Surrogate-model predictions

According to estimated r2SCAN+rVV10, a ditungsten boride (001) [I4/mcm]/lithium(100) [Im3̄m] junction has a work of separation of 2.46 J/m².
At the estimated r2SCAN+rVV10 level, the rhenium trioxide-structured rhenium trioxide (110)–tantalum(110) interface (remark: this method has passed no lab check, and failed one on pairs that react) shows a work of separation of 3.65 J/m².
According to estimated r2SCAN+rVV10, Fm-3m CoSi2(111) on Pm-3m VIr3(110) has a work of separation of 4.42 J/m².
According to estimated r2SCAN+rVV10, the C-terminated antiperovskite-structured Ti₃AlC(001)–platinum(111) interface (remark: this method has passed no lab check, and failed one on pairs that react) has a work of separation of 4.73 J/m².
According to estimated r2SCAN+rVV10, Cmcm SrSn(010) on P4bm Ba2TiSi2O8(100) (remark: this method failed a lab check: work of separation) has a work of separation of 0.8 J/m².
At the estimated r2SCAN+rVV10 level, P4/nmm BiOF(001) on Pnma Sb2S3(100) shows a work of separation of 0.23 J/m².
According to estimated r2SCAN+rVV10, a HfRu(110) [Pm3̄m]/LiPb(011̄2) [R3̄m] junction has a work of separation of 2.05 J/m².
According to estimated r2SCAN+rVV10, a Nb₃Se₄(101̄0) [P6₃/m]/dicobalt silicide (100) [Pnma] junction has a work of separation of 2.33 J/m².
At the estimated r2SCAN+rVV10 level, a titanium aluminide (101) [P4/mmm]/NdZn(111) [Pm3̄m] junction shows a work of separation of 2.63 J/m².
At the estimated r2SCAN+rVV10 level, a VNi₃(101) [I4/mmm]/niobium disilicide (101̄1) [P6₂22] junction shows a work of separation of 5.05 J/m².
According to estimated r2SCAN+rVV10, a niobium(110) [Im3̄m]/LaCuO₂(112̄0) [R3̄m] junction (remark: this method failed a lab check: work of separation) has a work of separation of 1.56 J/m².
At the estimated r2SCAN+rVV10 level, a Pd₇Se₄(100) [P2₁2₁2]/iron monostannide (202̄1) [P6/mmm] junction shows a work of separation of 2.46 J/m².
According to estimated r2SCAN+rVV10, a NdHg(111) [Pm3̄m]/4H silicon carbide (0001)B junction (remark: this method failed a lab check: work of separation) has a work of separation of 3.54 J/m².
At the estimated r2SCAN+rVV10 level, a nickel carbide (112̄3) [R3̄c]/Nb₃Si₂(100) [P4/mbm] junction shows a work of separation of 4.62 J/m².
At the estimated r2SCAN+rVV10 level, an antimony(011̄5) [R3̄m]/molybdenum diphosphide (021) [Cmc2₁] junction shows a work of separation of 1.47 J/m².
According to estimated r2SCAN+rVV10, Pmmn RuB2(001) on Cmcm CaAg(111) has a work of separation of 2.95 J/m².
At the estimated r2SCAN+rVV10 level, a lithium chloride (100) [Fm3̄m]/copper aluminum disulfide (101) [I4̄2d] junction shows a work of separation of 0.23 J/m².
According to estimated r2SCAN+rVV10, P-3m1 Ti2O(01-11) on Cmc21 Si2N2O(010) (remark: this method failed a lab check: work of separation) has a work of separation of 2.43 J/m².
At the estimated r2SCAN+rVV10 level, a LuRh₂(110) [Fd3̄m]/platinum(111) [Fm3̄m] junction shows a work of separation of 4.4 J/m².
At the estimated r2SCAN+rVV10 level, a nickel monoaluminide (110) [Pm3̄m]/lanthanum gallate (001) [Pnma] junction (remark: this method failed a lab check: work of separation) shows a work of separation of 1.47 J/m².
At the estimated r2SCAN+rVV10 level, a Pd₃Sn(100) [Pm3̄m]/zinc rhodium oxide (100) [Fd3̄m] junction (remark: this method failed a lab check: work of separation) shows a work of separation of 1.98 J/m².
According to estimated r2SCAN+rVV10, I4/mmm HfH2(112) on Fd-3m TiW(100) [bcc (100)] has a work of separation of 3.72 J/m².
According to estimated r2SCAN+rVV10, P63mc ZnS(0001)B on Fm-3m CaF2(111) has a work of separation of 0.43 J/m².
According to estimated r2SCAN+rVV10, a niobium tetratelluride (111) [P4/mcc]/titanium diantimonide (112) [I4/mcm] junction has a work of separation of 1.11 J/m².
At the estimated r2SCAN+rVV10 level, a titanium(101̄1) [P6₃/mmc]/barium oxide (100) [Fm3̄m] junction (remark: this method failed a lab check: work of separation) shows a work of separation of 1.91 J/m².
According to estimated r2SCAN+rVV10, a nickel germanide (001) [Pnma]/chromium(100) [Im3̄m] junction has a work of separation of 3.29 J/m².
According to estimated r2SCAN+rVV10, a TiTc(100) [Pm3̄m]/CdZnTe₂(112) [P4̄m2] [zincblende (110)] junction (remark: this method failed a lab check: work of separation) has a work of separation of 2.16 J/m².
According to estimated r2SCAN+rVV10, a scandium monosulfide (100) [Fm3̄m]/Si₃Ge(110) [P4̄m2] [diamond structure (100)] junction (remark: this method failed a lab check: work of separation) has a work of separation of 1.19 J/m².
According to estimated r2SCAN+rVV10, a SrSn(010) [Cmcm]/iridium(100) [Fm3̄m] junction has a work of separation of 2.69 J/m².
According to estimated r2SCAN+rVV10, a rhenium(101̄0) [P6₃/mmc]/neodymium antimonide (100) [Fm3̄m] junction has a work of separation of 2.62 J/m².
According to estimated r2SCAN+rVV10, Im-3m Nb(110) on P-421m BaTe3(100) (remark: this method failed a lab check: work of separation) has a work of separation of 2.76 J/m².
According to estimated r2SCAN+rVV10, a PdCoO₂(011̄2) [R3̄m]/SrP(101̄0) [P6̄2m] junction (remark: this method failed a lab check: work of separation) has a work of separation of 1.79 J/m².